Surrogate-model predictions

Crystal; Theory; Remark; Work of separation [J/m²]
antifluorite Rh2P(110)/chalcopyrite MgGeP2(100) interface; ML-predicted r²SCAN+rVV10; this method failed a lab check: work of separation; 2.1
Pm-3m NiAl(110) on Cmc21 BaMgF4(010); ML-predicted r²SCAN+rVV10; this method failed a lab check: work of separation; 0.7
cubic LaS(100)/orthorhombic Sr2Nb2O7(010) interface; ML-predicted r²SCAN+rVV10; this method failed a lab check: work of separation; 1.3
cubic Laves phase LuIr2(110)/orthorhombic RuAs2(010) interface; ML-predicted r²SCAN+rVV10; this method failed a lab check: work of separation; 3
γ-Ni(110)/hexagonal TaSi2(10-11) interface; ML-predicted r²SCAN+rVV10; -; 5
hexagonal NbAu2(10-11)/monoclinic Nb6C5(11-1) interface; ML-predicted r²SCAN+rVV10; -; 3.2
tetragonal LaOF(101)/orthorhombic Ag2O3(110) interface; ML-predicted r²SCAN+rVV10; -; 1.7
α-Ti3SiC2(10-12)/face-centered cubic Pt(100) interface; ML-predicted r²SCAN+rVV10; -; 4.8
emplectite BiCuS2(001)/tetragonal Cu2CdSiTe4(001) interface; ML-predicted r²SCAN+rVV10; -; 0.4
NaCl-type GdSb(100)/face-centered cubic Pd(110) interface; ML-predicted r²SCAN+rVV10; -; 3.1
hexagonal HfB2(0001)/orthorhombic AlGaN2(100) [wurtzite (11-20)] interface; ML-predicted r²SCAN+rVV10; this method failed a lab check: work of separation; 3.7
monoclinic Co2Al9(001)/γ-Ni(111) interface; ML-predicted r²SCAN+rVV10; -; 4.2
rhombohedral PtTe(0001)/cubic CuBr(111)A interface; ML-predicted r²SCAN+rVV10; this method failed a lab check: work of separation; 0.6
I4/mcm CuAl2(101) on I4/mmm Gd2BiO2(001); ML-predicted r²SCAN+rVV10; -; 2
Co(0001) on top of B-terminated MgB2(10−14); ML-predicted r²SCAN+rVV10; this method has passed no lab check, and failed one on pairs that react; 3
tetragonal ZrH2(101)/orthorhombic CdP2(100) interface; ML-predicted r²SCAN+rVV10; this method failed a lab check: work of separation; 1.1